1. amorphous B89Zr11 oxynitride with 6% N: ML-r²SCAN with HSE06's shift (remark: a learned potential made the glass; this method failed a lab check) estimated optical band gap (Tauc) 5.62 eV
2. glassy As51Se32Te17: ML-r²SCAN with HSE06's shift (remark: a learned potential made the glass; this method failed a lab check) estimated optical band gap (Tauc) 1.07 eV
3. melt-quenched amorphous Mg68Sb32: ML-r²SCAN with HSE06's shift (remark: a learned potential made the glass; this method failed a lab check) estimated optical band gap (Tauc) 1.67 eV
4. glassy Zn0.42Hf0.31Al0.27O1.445: ML-r²SCAN with HSE06's shift (remark: a learned potential made the glass; this method failed a lab check) estimated optical band gap (Tauc) 4.36 eV
5. glassy Te0.67Ti0.33O2: ML-r²SCAN with HSE06's shift (remark: a learned potential made the glass; this method failed a lab check) estimated optical band gap (Tauc) 3.56 eV
6. glassy La0.66B0.34OxNy (N/(N+O) = 0.5): ML-r²SCAN with HSE06's shift (remark: a learned potential made the glass; this method failed a lab check) estimated optical band gap (Tauc) 3.24 eV
7. glassy Si0.62Zr0.34Y0.04O1.98: ML-r²SCAN with HSE06's shift (remark: a learned potential made the glass; this method failed a lab check) estimated optical band gap (Tauc) 5.79 eV
8. glassy Al0.44Si0.24Zn0.21B0.11O1.515: ML-r²SCAN with HSE06's shift (remark: a learned potential made the glass; this method failed a lab check) estimated optical band gap (Tauc) 4.84 eV
9. amorphous Al59Ti22Hf19 oxide: ML-r²SCAN with HSE06's shift (remark: a learned potential made the glass; this method failed a lab check) estimated optical band gap (Tauc) 4.37 eV
10. amorphous Si79Al12Zr9 oxynitride with 59% N: ML-r²SCAN with HSE06's shift (remark: a learned potential made the glass; this method failed a lab check) estimated optical band gap (Tauc) 3.81 eV
11. glassy S6Sb8Ta5Te81: ML-r²SCAN with HSE06's shift (remark: a learned potential made the glass; this method failed a lab check) estimated optical band gap (Tauc) 0.56 eV
12. glassy Ge36Sb15Se49: ML-r²SCAN with HSE06's shift (remark: a learned potential made the glass; this method failed a lab check) estimated optical band gap (Tauc) 0.82 eV
13. glassy Ga9Ge15Se54Ti22: ML-r²SCAN with HSE06's shift (remark: a learned potential made the glass; this method failed a lab check) estimated optical band gap (Tauc) 1.53 eV
14. glassy Ge18S45Te37: ML-r²SCAN with HSE06's shift (remark: a learned potential made the glass; this method failed a lab check) estimated optical band gap (Tauc) 1.01 eV
15. glassy Zn0.48W0.29Ge0.23O1.81: ML-r²SCAN with HSE06's shift (remark: a learned potential made the glass; this method failed a lab check) estimated optical band gap (Tauc) 4.20 eV
16. melt-quenched amorphous Co56P21Sn23: ML-r²SCAN with HSE06's shift (remark: a learned potential made the glass; this method failed a lab check) estimated optical band gap (Tauc) 2.39 eV